# Estimates from a network trained on simulations for possibly hypothetical materials

RaSn3S4 (space group Cm)
functional: ML-r2SCAN+rVV10
modulus of rigidity: 16 GPa

Sc3AuC (space group Pm-3m), Au_Sc–Sc_Au double antisite, charge: 0
functional: ML-r²SCAN
E_f (close antisite pair): 3.6 eV

MgCd(AsO4)F (space group C2/c)
functional: ML-r²SCAN
estimated band gap: 3.5 eV

MnFe2Ge4Se3S5 (space group P-1)
functional: ML-r²SCAN
B_0: 49 GPa

GaZr2F11 (space group Ibam)
functional: ML-r²SCAN
high-frequency dielectric constant: 2.3

CH5FO4PIn (space group P2_12_12_1)
functional: ML-r2SCAN+rVV10
m_e*: 0.7 m₀

Ca3Zn2F10 (space group C2/c)
functional: ML-r²SCAN
static dielectric constant ε_0: 10

CaZnCo4Si3C6 (space group R3)
functional: ML-r²SCAN
estimated band gap: 0.0 eV

MgCdNp2O8 (space group Cmmm)
functional: ML-r²SCAN
effective mass of a hole (m*_h): 24 m₀

Ag6Mo2WF13 (space group R-3)
functional: ML-r²SCAN
remark: without LO-TO splitting
highest optical phonon frequency at Γ: 568 cm⁻¹

BaAl2Ge2O8 (space group C2/c), (110) surface, from the bulk band edges
functional: ML-r²SCAN
VBM depth below vacuum: 7.6 eV

cobalt disilicide/H-terminated diamond(001) interface
functional: ML-r²SCAN
interfacial energy: 2.1 J m⁻²

SrYMgTaO6 (space group Pc), (010) surface
functional: ML-r²SCAN
VBM depth below vacuum: 6.1 eV

gallium phosphide channel with an a-Hf0.9Si0.1O2 dielectric
functional: ML-r2SCAN with hybrid band edges, after melting in r2SCAN
remark: this method failed a lab check
conduction band offset (Hf0.9Si0.1O2 minus GaP): 1.7 eV

antimony(01-12)/1L-ZrSe2 junction
functional: ML-r2SCAN+rVV10
work per unit area to rigidly separate the interface: 0.4 J m⁻²

AgAlI4(010) surface (space group Pnma), from the bulk band edges
functional: ML-r2SCAN+rVV10
VBM depth below vacuum: 6.5 eV

Y(SeO3)I (space group P2_1/m), neutral O vacancy (VO), O-rich
functional: ML-r²SCAN
E_f: 2.9 eV

Hf3ZrS8 (space group R-3m), Hf vacancy (VHf), in the growth that favours it most
functional: ML-r2SCAN+rVV10 with HSE06 band edges
remark: further charges may be stable
midgap formation energy: 3.3 eV

SrGa2As2 (space group P2/m)
functional: ML-r²SCAN
m_e*: 0.18 m₀

Li2GeIrO6 (space group R3)
functional: ML-r²SCAN
effective mass of a hole (m*_h): 3.2 m₀

TiTe5 homobilayer
functional: ML-r2SCAN+rVV10
remark: this method failed a lab check
separation work: 0.29 J m⁻²

titanium(0001)/1L-phosphorene junction
functional: ML-r2SCAN+rVV10 with HSE06 band edges
remark: this method failed a lab check
electron Schottky barrier: 0.8 eV

amorphous Fe46B42C12
functional: ML-r²SCAN
remark: a learned potential made the glass
formation energy E_f: 0.1 eV per atom

Li3V3Ag6S4O8 (space group P2/c)
functional: ML-r2SCAN and r2SCAN+rVV10
static dielectric constant ε_0: 13